A machine-learned model estimated all of the following values to approximate the stated functional; they are not calculations or measurements. Some random noise has been added.

If you need the vacancy-dopant cluster binding energy (amount by which the neutral cluster lies below all its isolated neutral parts) for a vacancy with one S and one B on neighbouring lattice sites in Si (Fd-3m), ML-predicted HSE06 gives about 3.7 eV.
The trap binding energy (last interstitial only, all species neutral, positive if trapped) for a complex of one vacancy and one Mg on adjoining lattice sites in Si after capturing an extra Al atom between lattice sites, according to ML-predicted HSE06, is about 3.8 eV.
We consider a pair of adjacent defects in Ge comprising an interstitial S atom and a vacant lattice site, for which the ML-predicted HSE06 neutral-pair binding energy is 2.72 eV.
In ML-predicted HSE06, the defect-defect binding energy associated with a complex of a single Ge vacancy and F occupying one Si site at nearest-neighbour separation in SiGe (remark: all defects neutral) is 1.5 eV.
This section concerns the V_Si defect next to Pt occupying one Si site in SiGe (remark: all defects neutral), whose binding energy in ML-predicted HSE06 is 2.53 eV.
What does ML-predicted HSE06 give for the pair stabilization energy (energy saved by combining two neutral defects into a neutral complex) of SiGe with one Li atom in an interstitial position sitting right next to Cd occupying one Ge site? 1.7 eV.
What does ML-predicted HSE06 give for the trapping energy (energy released when the neutral cluster binds one more neutral interstitial) of an extra Fe atom between lattice sites attached to the dopant-decorated vacancy Al4V in Si? 2.67 eV.
At the ML-predicted HSE06 level, the neutral-state binding energy for Al at an interstitial site in the first coordination shell of one Ta atom in an interstitial position in Si (Fd-3m) is 0.8 eV.
The ML-predicted HSE06 data give the attachment energy (one extra neutral interstitial joining a neutral cluster, positive if bound) for Ge (Fd-3m) containing the Ti interstitial attached to the CV complex as 4.4 eV.
Evaluating the neutral binding energy (referenced to the two isolated neutral defects, positive if pairing is favoured) for an interstitial Pd atom immediately neighbouring N substituting for Ge in SiGe with ML-predicted HSE06 gives about 1.5 eV.
We report the ML-predicted HSE06 binding energy (energy released when two neutral defects form a neutral pair) for the first-neighbour pair formed by an interstitial Ag atom and Zr on the Si sublattice in SiGe, ordered as zinc blende (the real alloy is random) as 2.29 eV.
According to ML-predicted HSE06, the trapping energy (energy released when the neutral cluster binds one more neutral interstitial) for interstitial Ta added to a vacant site bordered by four Be in substitutional positions in Ge (Fd-3m) equals 2.49 eV.
With the ML-predicted HSE06 functional, the attachment energy (one extra neutral interstitial joining a neutral cluster, positive if bound) for a single Co interstitial attached to a vacancy decorated with two B on adjacent substitutional sites in Si (Fd-3m) works out to 3.4 eV.
The ML-predicted HSE06 value of the pair binding strength (energy by which the neutral pair lies below its separate neutral constituents) for Ni substituting for Ge directly beside an interstitial Ti atom in Ge (Fd-3m) is 2.1 eV.
The table lists the ML-predicted HSE06 pair binding energy for the F-on-Ge substitution in the first coordination shell of the Al_Ge substitutional defect in SiGe (F-43m) (remark: all defects neutral) as 1.1 eV.
The ML-predicted HSE06 data give the neutral-pair binding energy (positive when the pair is more stable than its separate neutral parts) for Ge (Fd-3m) with substitutional Fe sitting right next to a vacant lattice site as about 1.76 eV.
